Machine-learning estimates, not calculations

hexagonal Zn(0001) on rock-salt GdSb(100)
functional: ML-estimated r²SCAN+rVV10
work of separation: 1.22 J/m2

fcc Pt(111) on rhombohedral IrF3(01-12)
functional: ML-estimated r²SCAN+rVV10
remark: this method failed a lab check: work of separation
work of separation: 1.25 J/m2

tetragonal CaHI(001) on tetragonal Ba2SnO4(001)
functional: ML-estimated r²SCAN+rVV10
work of separation: 0.26 J/m2

RuAl(110) deposited on BaO-terminated cubic perovskite-type BaSnO3(001)
functional: ML-estimated r²SCAN+rVV10
remark: this method failed a lab check: a work of adhesion's change between two substrates
work of separation: 0.73 J/m2

P-6m2 MoP(10-11) on I41/a SrZnF4(101)
functional: ML-estimated r²SCAN+rVV10
remark: this method failed a lab check: work of separation
work of separation: 1.12 J/m2

hexagonal LaSeF(0001) on tetragonal AlInP2(100) [zincblende (110)]
functional: ML-estimated r²SCAN+rVV10
work of separation: 1.02 J/m2

tetragonal Rb2HgO2(110) on orthorhombic Au2O3(010)
functional: ML-estimated r²SCAN+rVV10
work of separation: 1.87 J/m2

cubic LaZn(110) on cubic InP(110)
functional: ML-estimated r²SCAN+rVV10
remark: this method failed a lab check: work of separation
work of separation: 1.81 J/m2

tetragonal TiAl3(101) on tetragonal Nb3Si2(111)
functional: ML-estimated r²SCAN+rVV10
work of separation: 3.83 J/m2

hcp Lu(10-10) on cubic RbBr(100)
functional: ML-estimated r²SCAN+rVV10
remark: this method failed a lab check: work of separation
work of separation: 0.45 J/m2

Sn(100) deposited on monazite-type LaPO4(001)
functional: ML-estimated r²SCAN+rVV10
remark: this method failed a lab check: a work of adhesion's change between two substrates
work of separation: 0.46 J/m2

Fm-3m Ac(111) on Pm-3n Mo3Si(111)
functional: ML-estimated r²SCAN+rVV10
work of separation: 3.08 J/m2